Task: estimate the ML-HSE06 hybrid DFT result for the yttrium silver magnesium telluride YAgMgTe3 (space group P2_1/m, no. 11).
Answer: refractive index 2.99